According to ML-r2SCAN, orthorhombic LaOSTl (Cmcm) (T = 300 K) has a coherence contribution to lattice thermal conductivity in percent of 8.
According to ML-r2SCAN+U, triclinic O30SrV11Zr3 (P-1) (T = 300 K) has a coherence contribution to lattice thermal conductivity in percent of 30.
According to ML-r2SCAN+rVV10, rhombohedral As2ClHZr2 (R-3m) (T = 300 K) has a coherence contribution to lattice thermal conductivity in percent of 1.
At the ML-r2SCAN level, UGe3Se3S2 (P-1) (at 300 K) shows a coherence contribution to lattice thermal conductivity in percent of 6.
At the ML-r2SCAN level, tetragonal Am2Be2GeO7 (P-421m) (T = 300 K) shows a coherence contribution to lattice thermal conductivity in percent of 6.
At the ML-r2SCAN level, FeRh2Se4 (Fd-3m) (at 300 K) shows a coherence contribution to lattice thermal conductivity in percent of 2.
According to ML-r2SCAN, orthorhombic HfLa2O5 (Pnma) (T = 300 K) has a coherence contribution to lattice thermal conductivity in percent of 16.
According to ML-r2SCAN, Gd2GeCa4(CN2) (P21/c) (at 300 K) has a coherence contribution to lattice thermal conductivity in percent of 12.
According to ML-r2SCAN, rhombohedral NaO2Rh (R-3m) (T = 300 K) has a coherence contribution to lattice thermal conductivity in percent of 0.
At the ML-r2SCAN level, trigonal As2CuLaZn (P3m1) (T = 300 K) shows a coherence contribution to lattice thermal conductivity in percent of 4.
According to ML-r2SCAN+U, monoclinic MnO3Pd (P21/c) (T = 300 K) has a coherence contribution to lattice thermal conductivity in percent of 4.
According to ML-r2SCAN+rVV10, tetragonal BaSe2 (I4/mcm) (T = 300 K) has a coherence contribution to lattice thermal conductivity in percent of 5.